ML estimates for known or invented materials (not simulated directly):

Ca-Ga-Ag compound CaGaAg (P-62m, hexagonal) by ML-r2SCAN meta-GGA -> imaginary part of the interband dielectric function at 5 eV 4.22
Li4PtReO6 (lithium platinum rhenium oxide) (C2, monoclinic) by ML-HSE06 hybrid DFT -> estimated smallest valence-to-conduction band separation at the same k-point 2.38 eV
LaBe2NbN4 (lanthanum beryllium niobium nitride) (Pmn2_1, orthorhombic) by ML-r2SCAN meta-GGA -> highest thickness coupling coefficient k_t² 2.40 %
ZnGd2NiO5 (zinc gadolinium nickel oxide) (Immm, orthorhombic) by ML-r2SCAN+U+rVV10 -> maximum local moment m_max 7.0 Bohr magnetons
NbO6SbTi (P-31c, trigonal) by ML-r2SCAN shifted to the HSE06 gap + SOC -> n at 589 nm 2.75
MgIn2Te4 (magnesium indium telluride) (I-42m, tetragonal) by ML-r2SCAN+rVV10 and r2SCAN -> average LO phonon energy 21.2 meV
Sc2NiZrAs4 (P2/m) by ML-r2SCAN meta-GGA -> position of the lowest plasmon resonance 18.2 eV
TiS/Si(111) metal-semiconductor junction, with Pt segregation by ML-r2SCAN with HSE06 band edges (remark: this method failed a lab check) -> p-type SBH 0.60 eV
Sn3Ta7O20 (tin tantalum oxide) (C2/c, monoclinic) by ML-r2SCAN meta-GGA -> imaginary part of the interband dielectric function at 1.25 eV 0.98
AgFPbSe (P4/nmm, tetragonal) by ML-r2SCAN shifted to the HSE06 gap -> direct optical absorption onset E_onset at 1 μm⁻¹ 2.27 eV
TlCaCrCl6 (thallium calcium chromium chloride) (P312, trigonal) by ML-r2SCAN+U+rVV10 -> estimated smallest valence-to-conduction band separation at the same k-point 2.39 eV
Ca-Ir-In compound CaIrIn4 (Pmma, orthorhombic) by ML-r2SCAN meta-GGA -> width of the photon-energy range with hyperbolic dispersion 0.000 eV